Estimates for ideal, clean interfaces

According to ML-estimated r2SCAN+rVV10, a film of Ag(111) on MoSi-terminated Mo3Si(001) (remark: this method has passed no lab check, and failed one on pairs that react) has an interfacial cleavage energy of 2.51 J/m^2.
At the ML-estimated r2SCAN+rVV10 level, orthorhombic SrSn(010) with an orthorhombic Ni3B(001) overlayer shows a work of separation (WoS) of 2.14 J/m^2.
At the ML-estimated r2SCAN+rVV10 level, monoclinic TaON(111) with a CaCu5-type ThIr5(10-10) overlayer (remark: this method failed a lab check: work of separation) shows a work of separation (WoS) of 2.46 J/m^2.
According to ML-estimated r2SCAN+rVV10, orthorhombic AlGaN2(110) [wurtzite (10-10)] with a cubic TiRu(100) overlayer (remark: this method failed a lab check: work of separation) has a work of separation (WoS) of 2.85 J/m^2.
At the ML-estimated r2SCAN+rVV10 level, Ag(001) on Sn-ended CaSnO3(010) (orthorhombic perovskite structure) (remark: this method failed a lab check: a work of adhesion's change between two substrates) shows an interfacial cleavage energy of 1.22 J/m^2.
At the ML-estimated r2SCAN+rVV10 level, cubic TiN(100) with a hexagonal BaAg5(0001) overlayer shows a work of separation (WoS) of 1.23 J/m^2.
According to ML-estimated r2SCAN+rVV10, monoclinic Cu2SiSe3(010) with a cubic TiW(110) [bcc (110)] overlayer (remark: this method failed a lab check: work of separation) has a work of separation (WoS) of 2.98 J/m^2.
At the ML-estimated r2SCAN+rVV10 level, Pa-3 CuS2(100) on Im-3m Cr(100) shows a work of separation (WoS) of 4.35 J/m^2.
According to ML-estimated r2SCAN+rVV10, H-phase Ti2AlN(0001) with a CaF2-type NiSi2(111) overlayer has a work of separation (WoS) of 4.09 J/m^2.
At the ML-estimated r2SCAN+rVV10 level, Fm-3m HfN(100) on Pm-3m ErMg(111) shows a work of separation (WoS) of 2.12 J/m^2.
At the ML-estimated r2SCAN+rVV10 level, Fd-3m LiZn(111) on Fm-3m Cs2ZrCl6(111) (remark: this method failed a lab check: work of separation) shows a work of separation (WoS) of 0.42 J/m^2.
According to ML-estimated r2SCAN+rVV10, cubic antiperovskite Ca3PN(110) with a hexagonal Ru(0001) overlayer (remark: this method failed a lab check: work of separation) has a work of separation (WoS) of 1.31 J/m^2.
According to ML-estimated r2SCAN+rVV10, α-Ti3SiC2(10-12) with a tetragonal WSi2(001) overlayer has a work of separation (WoS) of 3.26 J/m^2.
According to ML-estimated r2SCAN+rVV10, cubic Tl2PtCl6(110) with a B1 CdO(100) overlayer has a work of separation (WoS) of 0.35 J/m^2.
At the ML-estimated r2SCAN+rVV10 level, rutile-type IrO2(101) with a pyrite CuS2(100) overlayer shows a work of separation (WoS) of 1.07 J/m^2.
According to ML-estimated r2SCAN+rVV10, orthorhombic NbB(001) with a hexagonal Be(10-11) overlayer has a work of separation (WoS) of 3.85 J/m^2.